# Approximate values from a learned model for real and hypothetical materials (not first-principles results)

Calculations on amorphous (La₂O₃)₀.₆₂₆(HfO₂)₀.₂₄₄(GeO₂)₀.₁₃ with ML-r2SCAN with HSE06's shift (remark: a learned potential made the glass; this method failed a lab check) yield an estimated optical band gap Eg from the Tauc plot of 5.1 eV. Calculations on amorphous Al36W32Ti32 oxide with ML-r2SCAN with HSE06's shift (remark: a learned potential made the glass; this method failed a lab check) yield an estimated optical band gap Eg from the Tauc plot of 4.1 eV. Calculations on amorphous (In₂O₃)₀.₃₇₉(WO₃)₀.₃₄₅(SiO₂)₀.₂₀₇(MgO)₀.₀₆₉ with ML-r2SCAN with HSE06's shift (remark: a learned potential made the glass; this method failed a lab check) yield an estimated optical band gap Eg from the Tauc plot of 3.9 eV. Calculations on amorphous Ge16Te56Se28 with ML-r2SCAN with HSE06's shift (remark: a learned potential made the glass; this method failed a lab check) yield an estimated optical band gap Eg from the Tauc plot of 0.8 eV. Calculations on amorphous Al₀.₃₉Si₀.₃₅La₀.₂₁W₀.₀₅O₀.₇₇N₀.₆₅ with ML-r2SCAN with HSE06's shift (remark: a learned potential made the glass; this method failed a lab check) yield an estimated optical band gap Eg from the Tauc plot of 4.2 eV. Calculations on amorphous Si60Al40 oxynitride with 77% N with ML-r2SCAN with HSE06's shift (remark: a learned potential made the glass; this method failed a lab check) yield an estimated optical band gap Eg from the Tauc plot of 4.7 eV. Calculations on amorphous As₂₄Sb₅₅Te₂₁ (at.%) with ML-r2SCAN with HSE06's shift (remark: a learned potential made the glass; this method failed a lab check) yield an estimated optical band gap Eg from the Tauc plot of 0.3 eV. Calculations on amorphous (B₂O₃)₀.₃₈₉(SiO₂)₀.₅₄₂(CaO)₀.₀₆₉ with ML-r2SCAN with HSE06's shift (remark: a learned potential made the glass; this method failed a lab check) yield an estimated optical band gap Eg from the Tauc plot of 7.7 eV.